RbLa(SeO4)2 (P-3) | ML-DFT-r2SCAN | m_h* 8.8 m₀
NiAl(110) bonded to TiO2(110) (rutile structure) | ML-r²SCAN+rVV10 (remark: this method failed a lab check) | interface separation energy 1.25 J/m^2
Hg4BeSe5 (I-4), point defect H_i | an ML model of the study of a defect (r²SCAN+rVV10, against HSE06's band edges) (remark: further charges may be stable) | formation energy of the defect with the Fermi level at mid-gap, under growth conditions that favour it 0.88 eV
Pd3Al on amorphous SiO2 | ML-DFT-r2SCAN (remark: a learned potential made the glass) | work of separation W_sep without relaxation 0.37 J/m^2
Nb4Al3FeCu8S16 (P4) | ML-DFT-r2SCAN | r2SCAN electronic dielectric constant 10.4
non-crystalline Ge13S37Sb35Te15 | ML-r²SCAN+rVV10 (remark: a learned potential made the glass) | ρ 4.66 g/cm^3
NaCl-type KH, point defect Pm_K | ML-r²SCAN with HSE06 band edges (remark: further charges may be stable; 4f levels left out) | (0/-1) CTL above the VBM 4.38 eV
CaAlTaO5 (C2/c), Mn on Ta's site | ML-r²SCAN with HSE06 band edges (remark: further charges may be stable) | (+1/0) CTL above the VBM 0.84 eV